Surrogate-model predictions

I4/mmm La2BiO2(103) on Cmcm BaZnOS(010) by ML-predicted r²SCAN+rVV10 (remark: this method failed a lab check: work of separation) -> ideal work of separation 0.58 J/m²
Cu3Al(001) on top of HfB2(0001) by ML-predicted r²SCAN+rVV10 -> ideal work of separation 4.35 J/m²